Surrogate-model predictions

HfO2, In(i) [+1], monoclinic / ML-predicted r2SCAN / migration barrier 2.2 eV
Sc2O3 (space group Ia-3), vacancy-mediated Fe diffusion, bixbyite, on Sc's site, paired with a vacancy of Sc, charge -3 / ML-r2SCAN / activation energy for migration 2.28 eV
LiTaO3 (space group R3c), interstitially diffusing Pd in the 0 charge state, rhombohedral / estimated HSE06 / migration energy 0.78 eV
Si2N2O (space group Cmc21), mobile interstitial S carrying total charge +1, orthorhombic / ML-HSE06 / migration barrier 0.79 eV
SiC, As(C) diffusing via V(C), q = -2, 3C / ML-r2SCAN / energy barrier for diffusion (excluding formation) 4.08 eV
GaAs, Si in interstitial configuration [+4], zinc-blende / ML-predicted r2SCAN / diffusion barrier 1.65 eV
YF3 (space group Pnma), Pd atom at an interstitial site with charge 0, orthorhombic / ML-r2SCAN / rate-limiting migration barrier 0.78 eV
rutile SnO2, Mo_i(+6) / surrogate r2SCAN / activation energy for migration 1.34 eV
bulk 2H-WS2, Be interstitial carrying total charge 0 / ML-r2SCAN / energy barrier for diffusion (excluding formation) 0.84 eV
zircon, ZrSiO4, N interstitial in the -1 charge state / ML-r2SCAN / migration energy 1.33 eV
ZrN, Ca substituting Zr and migrating via a Zr vacancy, rock-salt / ML-r2SCAN / hopping barrier for long-range diffusion 3.62 eV
ZnTe (space group F-43m), arsenic migration by the vacancy mechanism, zinc-blende, on Te's site, paired with a vacancy of Te, charge +1 / surrogate r2SCAN / migration barrier 1.52 eV
litharge-type SnO, As_i in the -1 charge state / ML-predicted HSE06 / migration enthalpy 0.97 eV
Ga2O3 (space group C2/m), P(O) diffusing via V(O) in charge state -1, β-phase / ML-predicted r2SCAN / kinetic barrier to long-range diffusion 3.77 eV
germanium, Au_Ge–V_Ge pair [+1] / ML-r2SCAN / diffusion barrier 0.96 eV
LaAlO3 (space group R-3c), Ga migration by the interstitial mechanism, rhombohedral, charge +3 / ML-estimated r2SCAN / migration barrier 0.93 eV